Learned estimates of DFT results for materials that may not exist:

When Sr2CeAg2Sb5 (C2/m, no. 12) is calculated with ML-HSE06, the estimated electronic band gap is 0.0 eV.

We ran ML-HSE06 on Mn<sub>5</sub>Se<sub>6</sub>O<sub>4</sub> (No. 136) and found that its estimated electronic band gap is 0.0 eV.

We ran ML-HSE06 on CsK2InO3 (C2/m) and found that its estimated electronic band gap is 3.5 eV.

We ran ML-HSE06 on Y<sub>3</sub>HO<sub>3</sub>ClF (No. 164) and found that its estimated electronic band gap is 4.9 eV.

When SnGe<sub>3</sub>S<sub>6</sub> (No. 38) is calculated with ML-HSE06, the estimated electronic band gap is 1.8 eV.

When KBeH3 (I-42m) is calculated with ML-HSE06, the estimated electronic band gap is 5.4 eV.

When Ba<sub>2</sub>SrWO<sub>6</sub> (No. 148) is calculated with ML-G0W0 with spin-orbit coupling, the estimated electronic band gap is 4.9 eV.

We ran ML-HSE06 on Mg<sub>3</sub>SiO<sub>5</sub> (No. 186) and found that its estimated electronic band gap is 4.5 eV.

We ran ML-HSE06 on Rb<sub>2</sub>NaCsBr<sub>4</sub> (No. 10) and found that its estimated electronic band gap is 5.3 eV.

When Ag<sub>3</sub>CuZnCdSi<sub>2</sub>Se<sub>7</sub>S (No. 1) is calculated with ML-HSE06, the estimated electronic band gap is 1.7 eV.

We ran ML-G0W0 with spin-orbit coupling on Ba<sub>2</sub>GeTe<sub>4</sub> (No. 11) and found that its estimated electronic band gap is 1.4 eV.

When BaMnAlF<sub>7</sub> (No. 15) is calculated with ML-HSE06, the estimated electronic band gap is 6.2 eV.

We ran ML-HSE06 on SrTe<sub>2</sub>·4H<sub>2</sub>O (No. 14) and found that its estimated electronic band gap is 2.9 eV.

We ran ML-HSE06 on K2MgZn2O4 (C2/m) and found that its estimated electronic band gap is 3.6 eV.

We ran ML-HSE06 on C4H10Cl2N6O4Zn (P21/c) and found that its estimated electronic band gap is 6.1 eV.

When Cs7K2Ag3N2I6 (R-3m) is calculated with ML-HSE06, the estimated electronic band gap is 2.4 eV.

We ran ML-HSE06 on Ba<sub>2</sub>PrSbO<sub>6</sub> (No. 225) (remark: 4f levels left out) and found that its estimated electronic band gap is 5.7 eV.

When Cd<sub>3</sub>HgBr<sub>6</sub>F<sub>2</sub> (No. 5) is calculated with ML-HSE06, the estimated electronic band gap is 3.1 eV.

When Ba2Pb3O8 (C2) is calculated with ML-HSE06, the estimated electronic band gap is 2.3 eV.

When YCr<sub>6</sub>W<sub>5</sub>O<sub>24</sub> (No. 2) is calculated with ML-HSE06, the estimated electronic band gap is 1.2 eV.

When BNiO2 (P3121) is calculated with ML-HSE06, the estimated electronic band gap is 2.6 eV.

When SrCu(TeO4)2 (F222) is calculated with ML-HSE06, the estimated electronic band gap is 3.5 eV.

When La<sub>2</sub>GeH<sub>2</sub> (No. 139) is calculated with ML-HSE06, the estimated electronic band gap is 0.0 eV.

We ran ML-HSE06 on YZrTaO<sub>6</sub> (No. 33) and found that its estimated electronic band gap is 5.7 eV.